Surrogate-model predictions for materials that may not exist

| formula | space group | theory | result |
|---|---|---|---|
| Al5InAg2Te6S4 | P2 | ML-r²SCAN+rVV10 | zero point energy 35 meV/atom |
| NaZnHP2O7 | P-1 | ML-r²SCAN | gap slope with pressure 64 meV/GPa |